silicon aluminum oxynitride glass (Al/(Si+Al) = 0.42, N/(N+O) = 0.4) was studied in ML-hybrid DFT (HSE06) (remark: a learned potential made the glass), where its estimated gap with tail states equals 4.42 eV. lanthanum silicon oxynitride glass (Si/(La+Si) = 0.41, N/(N+O) = 0.12) was studied in ML-DFT (r2SCAN) (remark: a learned potential made the glass), where its estimated gap with tail states equals 3.64 eV.